amorphous Al0.9Mg0.1O1.45 on 4H-SiC | ML-r²SCAN with hybrid band edges (remark: a learned potential made the glass; this method failed a lab check) | electron tunneling barrier 0.89 eV
amorphous Hf0.8Cd0.2O1.8 on GaN | ML-r²SCAN with hybrid band edges (remark: a learned potential made the glass; this method failed a lab check) | electron tunneling barrier 1.16 eV
4H-SiC covered by amorphous Lu0.7Hf0.3O1.41N0.16 | ML-r²SCAN with hybrid band edges (remark: a learned potential made the glass; this method failed a lab check) | electron tunneling barrier 0.24 eV
4H-SiC covered by amorphous Ta0.9Zr0.1O2.45 | ML-r²SCAN with hybrid band edges (remark: a learned potential made the glass; this method failed a lab check) | electron tunneling barrier 0.34 eV
amorphous Si0.9Nd0.1O1.95 on monolayer WSe2 | ML-r²SCAN with hybrid band edges (remark: a learned potential made the glass; this method failed a lab check; 4f levels left out) | electron tunneling barrier 2.09 eV
SiGe3 covered by amorphous AlO1.29N0.14 | ML-r²SCAN with hybrid band edges (remark: a learned potential made the glass; this method failed a lab check) | electron tunneling barrier 2.20 eV
GaN covered by amorphous Ga0.8In0.2O1.29N0.14 | ML-r²SCAN with hybrid band edges (remark: a learned potential made the glass; this method failed a lab check) | electron tunneling barrier -0.52 eV
Si covered by amorphous Ba0.7Si0.3O1.3 | ML-r²SCAN with hybrid band edges (remark: a learned potential made the glass; this method failed a lab check) | electron tunneling barrier 1.65 eV
GaN covered by amorphous Sn0.6Al0.4O1.8 | ML-r²SCAN with hybrid band edges (remark: a learned potential made the glass; this method failed a lab check) | electron tunneling barrier -0.41 eV
GaN covered by amorphous BO0.6N0.6 | ML-r²SCAN with hybrid band edges (remark: a learned potential made the glass; this method failed a lab check) | electron tunneling barrier 3.87 eV
amorphous Nd0.7Ge0.3O1.65 on GaN | ML-r²SCAN with hybrid band edges (remark: a learned potential made the glass; this method failed a lab check; 4f levels left out) | electron tunneling barrier 1.55 eV
amorphous Ta0.8La0.2O1.97N0.22 on monolayer MoS2 | ML-r²SCAN with hybrid band edges (remark: a learned potential made the glass; this method failed a lab check) | electron tunneling barrier 1.47 eV